Machine-learning estimates, not calculations

Within ML-predicted r2SCAN+rVV10, R-3m GaGeTe(0001) on P-3m1 Ge2As2Te5(0001) is found to have a work of separation of 0.29 J/m².

trigonal SnS$_{2}$(0001) covered by cubic PbSe(110) was studied in ML-predicted r2SCAN+rVV10, where its work of separation equals 0.31 J/m².

cubic Si(100) covered by α-Ta(110) was studied in ML-predicted r2SCAN+rVV10 (remark: this method failed a lab check: work of separation), where its work of separation equals 3.88 J/m².

orthorhombic SrV$_{2}$O$_{6}$(100) covered by rhombohedral Y$_{2}$C(0001) was studied in ML-predicted r2SCAN+rVV10 (remark: this method failed a lab check: work of separation), where its work of separation equals 2.24 J/m².